Rough figures, taken from calculations and perturbed at random.

This section concerns Pm-3m LaZn(110) on P21/c Ca3WO6(001) (remark: this method failed a lab check: work of separation), whose work of separation in approximate r²SCAN+rVV10 is about 1.48 J/m².
What does approximate HSE06 hybrid DFT give for the binding energy (positive if they attract) (between neutral defects) of a N–S defect pair (N_O–S_O) in beta-Ga2O3 (C2/m, monoclinic)? about 0.4 eV.
For a system consisting of the interface of SrSnO3 with SrZrO3, coherently strained to (001)-oriented SrZrO3 (remark: this method failed a lab check: barrier for electrons), the approximate dielectric-dependent hybrid + spin-orbit coupling electron barrier from the first layer into the second is 1.6 eV.
We report the approximate r2SCAN meta-GGA upper bound on the migration barrier (in all three dimensions) for interstitial vanadium diffusion in rhombohedral AlLaO3 (charge state +2, unpaired electrons: 3) as 0.81 eV.
Density functional theory with approximate r²SCAN+rVV10 with HSE06 band edges puts the electron barrier for ZrO2(111) [Fm-3m] covered by PdTe(0001) [P6_3/mmc] (remark: this method failed a lab check: a barrier's change between two metals on one substrate) at about 1.93 eV.
The approximate r²SCAN (VASP, relaxed) data give the shift of the electron barrier for Sn for Si in plane 4 (site 1, with 4 Si as neighbours) at a contact of amorphous Pt0.50Si0.50 on Si, sample 3 as about -0.14 eV.
For the migration barrier (in all three dimensions) of Hf_i migration in zincblende CdTe (charge state +4), approximate HSE06 hybrid DFT yields about 1.37 eV.
According to approximate r2SCAN meta-GGA, the migration barrier (within the (0 0 1) plane) for Ge_i migration in 4H-CSi (charge state +2) equals 1.90 eV.
